1L-arsenene on a NiSi2(111) electrode by ML-r²SCAN+rVV10 with HSE06 band edges (remark: this method failed a lab check) => Schottky barrier height for electrons 0.75 eV
monolayer HfSe2 on 1T-TaSe2 by ML-r²SCAN+rVV10 with HSE06 band edges (remark: this method failed a lab check) => Schottky barrier height for electrons 0.32 eV
1L-MoSi2N4 on a NiSi2(111) electrode by ML-r²SCAN+rVV10 with HSE06 band edges (remark: this method failed a lab check) => Schottky barrier height for electrons 0.83 eV
1L-h-BN on a Cd(0001) electrode by ML-r²SCAN+rVV10 with HSE06 band edges (remark: this method failed a lab check) => Schottky barrier height for electrons 2.42 eV